{"formula": "Sr₂BiScO₆", "sg": "P2₁/c", "xc": "ML-DFT (r2SCAN)", "electronic part of the relative permittivity at the r²SCAN level": 4.4}
{"formula": "PdTeO₃", "sg": "P2₁/m", "xc": "ML-r²SCAN and r²SCAN+rVV10", "ion-clamped dielectric constant": 5.6}
{"formula": "Si₂₉C₃₁", "sg": "Cm", "xc": "ML-DFT (r2SCAN)", "ion-clamped dielectric constant": 6.6}
{"formula": "Lu₂Bi₄S₃O₁₈", "sg": "Cc", "xc": "ML-DFT (r2SCAN)", "ion-clamped dielectric constant": 4.1}
{"formula": "Ba₃DyRuIrO₉", "sg": "P6₃mc", "xc": "ML-HSE06, on the structure from r²SCAN", "ion-clamped dielectric constant": 5.6}
{"formula": "TlCrMo₂O₈", "sg": "Pnma", "xc": "ML-hybrid DFT (HSE06)", "ion-clamped dielectric constant": 3.7}
{"formula": "SrHfV₂MoO₁₁", "sg": "Cc", "xc": "ML-hybrid DFT (HSE06)", "ion-clamped dielectric constant": 3.6}
{"formula": "La₂O₃", "sg": "P3̄m1", "xc": "ML-DFT (r2SCAN)", "electronic part of the relative permittivity at the r²SCAN level": 4.4}
{"formula": "CaAl3Bi2RuO10", "sg": "P1", "xc": "ML-hybrid DFT (HSE06)", "ion-clamped dielectric constant": 4.7}
{"formula": "Be₃O₂(BO₃)", "sg": "P2₁/c", "xc": "ML-PBEsol+U", "ion-clamped dielectric constant": 2.9}
{"formula": "Zr₈In₃BiAs₄Rh₈", "sg": "Cm", "xc": "ML-hybrid DFT (HSE06)", "ion-clamped dielectric constant": 17}
{"formula": "Cs₆CrS₂F₅", "sg": "P1̄", "xc": "ML-hybrid DFT (HSE06)", "ion-clamped dielectric constant": 2.9}
{"formula": "Mg₂MnSbO₆", "sg": "P2₁/m", "xc": "ML-hybrid DFT (HSE06)", "ion-clamped dielectric constant": 4.1}
{"formula": "IrAsN₃", "sg": "Pc", "xc": "ML-DFT (r2SCAN)", "electronic part of the relative permittivity at the r²SCAN level": 12}
{"formula": "TaOI2", "sg": "C2/m", "xc": "ML-DFT (r2SCAN)", "electronic part of the relative permittivity at the r²SCAN level": 6.6}
{"formula": "Au₂CdP₈", "sg": "P2₁/c", "xc": "ML-DFT (r2SCAN)", "ion-clamped dielectric constant": 14}